Machine-learning estimates (not first-principles results)

We ran ML-r2SCAN meta-GGA on a crystalline Mo₃Ti electrode on amorphous HfO₂ (remark: a learned potential made the glass; this method failed a lab check) and found that its effective work function is 3.90 eV.

We ran ML-r2SCAN meta-GGA on a largely disordered MoSc electrode on amorphous Al₂O₃, with 4.5 interfacial O atoms per nm² (remark: a learned potential made the glass; this method failed a lab check) and found that its effective work function is 3.35 eV.

We ran ML-r2SCAN meta-GGA on crystalline HfC on amorphous HfO2 (remark: a learned potential made the glass; this method failed a lab check) and found that its effective work function is 4.51 eV.

We ran ML-r2SCAN meta-GGA on largely disordered TaZr on amorphous HfO2 with 2 O/nm² between them (remark: a learned potential made the glass; this method failed a lab check) and found that its effective work function is 3.62 eV.